orthorhombic K2BaMgI6 [Fdd2, No. 43] was studied in ML-r2SCAN+rVV10 (remark: without LO-TO splitting), where its top zone-centre optical mode equals 213 1/cm.